Approximate values from a learned model for possibly hypothetical materials (not first-principles results)

formula  space group  case  functional  remark  result
GaCuSiGe₂S₈  P1̄  at a temperature of 300 K  ML-r2SCAN+rVV10  -  isotopically pure lattice thermal conductivity 4 W/(m K)
Dy₂MgSi₂  C2/m  -  ML-r²SCAN  4f levels left out  estimated band gap 0.0 eV
cubic perovskite SrSiO₃  -  erbium substituting for strontium (Er_Sr)  ML-HSE06  further charges may be stable; 4f levels left out  transition level above valence band (+1/0) 4.9 eV
ZrO₂  Pbca  vacant zirconium site (Va_Zr), Δμ at the growth limit of lowest defect ΔHf  ML-r2SCAN with HSE06 band edges  further charges may be stable  formation energy with Fermi level in mid gap 3.2 eV
ZrGa₂/Cd₂SeTe(110) interface  -  -  ML-r²SCAN  -  interface energy 0.7 J/m²
Pm3̄m ScAl₃(100)/Pm3̄m CsCl(110) interface  -  -  ML-r2SCAN+rVV10 with HSE06 band edges  this method failed a lab check  electron barrier 1.9 eV
La₄Tb₂Cu₂S₁₁  P2₁/c  -  ML-DD-r2SCANH with spin-orbit coupling  4f levels left out  estimated band gap 1.8 eV
Ir3Ta on amorphous Al2O3  -  -  ML-r²SCAN  a learned potential made the glass; this method failed a lab check  effective work function 4.7 eV
Si₀.₈₈Zr₀.₁₂O₀.₈N₀.₈ glass  -  -  ML-r²SCAN  a learned potential made the glass  static dielectric constant 8
CsTaO₃  P6₃/mmc  -  ML-r²SCAN  -  formation energy -2.8 eV per atom
YVCoB₂  I4̄m2  -  ML-r²SCAN  -  formation energy -0.5 eV per atom
As in W at 800 K  -  -  ML-r²SCAN  -  free energy of segregation to grain boundaries -1.8 eV
W₂C  P3̄1m  (21̄1̄2)-oriented surface  ML-BEEF-vdW, on RPBE's structures  -  adsorption energy of H by BEEF-vdW -0.8 eV
Mg₂Ta₃Ge  P6₃/mmc  -  ML-PBEsol  -  formation energy 0.0 eV per atom
Rb2LiNbO4  I-4  -  ML-r²SCAN  -  hole mass 9 m_e
junction between β-Al₀.₅In₀.₂₅Ga₁.₂₅O₃ and β-Al₁.₂₅In₀.₂₅Ga₀.₅O₃ on β-In₀.₂₅Ga₁.₇₅O₃(010)  -  -  an ML model of a dielectric-dependent hybrid with spin–orbit coupling  this method failed a lab check  hole barrier from the first layer into the second 0.2 eV